# Predictions of a model fitted to DFT

When Y<sub>2</sub>Ti<sub>2</sub>In (Cmmm, No. 65) is calculated with ML-DFT-r2SCAN, the permittivity at 633 nm (ε2) is 20.4.
When YZr5C6 (C2/m) is calculated with ML-DFT-r2SCAN, the permittivity at 633 nm (ε2) is 12.8.
We ran ML-DFT-r2SCAN on CaPd<sub>4</sub>Zn<sub>8</sub> (I4/mmm, No. 139) and found that its permittivity at 633 nm (ε2) is 9.0.
We ran ML-DFT-r2SCAN on Tm<sub>3</sub>As<sub>2</sub>S (Immm, No. 71) and found that its permittivity at 633 nm (ε2) is 2.1.
We ran ML-DFT-r2SCAN on Fe<sub>2</sub>MnP (Fm-3m, No. 225) and found that its permittivity at 633 nm (ε2) is 23.1.
We ran ML-DFT-r2SCAN on La2InAu4Al3 (P-4m2) and found that its permittivity at 633 nm (ε2) is 15.8.
We ran ML-DFT-r2SCAN on Ca<sub>10</sub>Tm<sub>3</sub>Zn<sub>2</sub>Cu<sub>4</sub>Si<sub>3</sub>As (P4mm, No. 99) and found that its permittivity at 633 nm (ε2) is 14.5.
We ran ML-DFT-r2SCAN on BaCu<sub>2</sub>BSe<sub>4</sub> (I-42m, No. 121) and found that its permittivity at 633 nm (ε2) is 1.3.
When Sr<sub>8</sub>Ga<sub>7</sub>SiGe<sub>8</sub> (C2/m, No. 12) is calculated with ML-DFT-r2SCAN, the permittivity at 633 nm (ε2) is 16.9.
We ran ML-DFT-r2SCAN on Cu<sub>7</sub>As (Fm-3m, No. 225) and found that its permittivity at 633 nm (ε2) is 14.6.
When SrCoCuGe (R3m, No. 160) is calculated with ML-DFT-r2SCAN, the permittivity at 633 nm (ε2) is 10.8.
When Ag2FeZr9 (P4/mmm) is calculated with ML-DFT-r2SCAN, the permittivity at 633 nm (ε2) is 22.6.
We ran ML-DFT-r2SCAN on VCo<sub>2</sub>Ni<sub>3</sub>Ir (Pmn2<sub>1</sub>, No. 31) and found that its permittivity at 633 nm (ε2) is 40.6.
When Cu<sub>2</sub>La<sub>8</sub>Al<sub>3</sub> (Cmmm, No. 65) is calculated with ML-DFT-r2SCAN, the permittivity at 633 nm (ε2) is 20.4.
When Ca<sub>3</sub>Pt<sub>4</sub>Sb<sub>7</sub> (C2/m, No. 12) is calculated with ML-DFT-r2SCAN, the permittivity at 633 nm (ε2) is 20.3.
We ran ML-DFT-r2SCAN on CaIrAu<sub>5</sub> (P1, No. 1) and found that its permittivity at 633 nm (ε2) is 20.9.
We ran ML-DFT-r2SCAN on Eu<sub>2</sub>Mg<sub>5</sub>As<sub>3</sub>N<sub>2</sub> (Pm, No. 6) and found that its permittivity at 633 nm (ε2) is 1.7.
We ran ML-DFT-r2SCAN on La<sub>3</sub>RhIn<sub>5</sub> (P-62m, No. 189) and found that its permittivity at 633 nm (ε2) is 23.1.
When Rb<sub>5</sub>ScAs<sub>2</sub> (Immm, No. 71) is calculated with ML-DFT-r2SCAN, the permittivity at 633 nm (ε2) is 1.9.
When CuAlZr<sub>6</sub> (P-1, No. 2) is calculated with ML-DFT-r2SCAN, the permittivity at 633 nm (ε2) is 23.7.
When Ca<sub>3</sub>Ag<sub>2</sub>Al<sub>4</sub> (C2/m, No. 12) is calculated with ML-DFT-r2SCAN, the permittivity at 633 nm (ε2) is 18.8.
We ran ML-r2SCAN+rVV10 on RaMg<sub>6</sub>Bi<sub>4</sub> (I4/mmm, No. 139) and found that its permittivity at 633 nm (ε2) is 14.3.
When Mg<sub>3</sub>Zn<sub>2</sub> (P4<sub>1</sub>32, No. 213) is calculated with ML-DFT-r2SCAN, the permittivity at 633 nm (ε2) is 24.6.
We ran ML-DFT-r2SCAN on Hf<sub>2</sub>SiC (P6<sub>3</sub>/mmc, No. 194) and found that its permittivity at 633 nm (ε2) is 18.2.
We ran ML-DFT-r2SCAN on Y2Ni2Sn (P4/mbm) and found that its permittivity at 633 nm (ε2) is 19.0.
When CaFe2GeC (Pmmm) is calculated with ML-DFT-r2SCAN, the permittivity at 633 nm (ε2) is 17.1.
We ran ML-DFT-r2SCAN on V<sub>3</sub>Fe (Immm, No. 71) and found that its permittivity at 633 nm (ε2) is 29.6.
We ran ML-r2SCAN+rVV10 on La6As2OP3 (C2/m) and found that its permittivity at 633 nm (ε2) is 6.1.
We ran ML-DFT-r2SCAN on Ti4NbRu5 (P4/mmm) and found that its permittivity at 633 nm (ε2) is 34.9.
When ThZr<sub>6</sub>Co<sub>2</sub>Si<sub>3</sub> (P4/mcc, No. 124) is calculated with ML-DFT-r2SCAN, the permittivity at 633 nm (ε2) is 21.9.
We ran ML-DFT-r2SCAN on Zn<sub>3</sub>AsO<sub>4</sub> (P-43m, No. 215) and found that its permittivity at 633 nm (ε2) is 1.0.
We ran ML-DFT-r2SCAN on Pd<sub>5</sub>Pt<sub>6</sub>Al (Immm, No. 71) and found that its permittivity at 633 nm (ε2) is 20.9.